Approximate values: calculated results with some random noise added.

In the case of the heterojunction formed by GaAs on (110)-oriented Ge, the conduction band offset of GaAs with respect to Ge from approximate r2SCAN is 0.0 eV.
This section concerns the heterojunction formed by Si0.5Ge0.5 on (001)-oriented Ge (remark: the alloy is an ordered stand-in), whose conduction band offset of Si0.5Ge0.5 with respect to Ge in approximate r2SCAN is 0.0 eV.
Note on the heterojunction formed by Si0.5Ge0.5 on (111)-oriented Si (remark: the alloy is an ordered stand-in): conduction band offset of Si0.5Ge0.5 with respect to Si with approximate r2SCAN is 0.0 eV.
The value we adopt for the approximate r2SCAN conduction band offset of Si with respect to Si0.75Ge0.25 of the interface of Si on Si0.75Ge0.25(001) (remark: the alloy is an ordered stand-in) is 0.08 eV.
Next is the interface of Si on Si0.75Ge0.25(001) (remark: the alloy is an ordered stand-in), where approximate HSE06 puts the conduction band offset of Si with respect to Si0.75Ge0.25 at -0.1 eV.
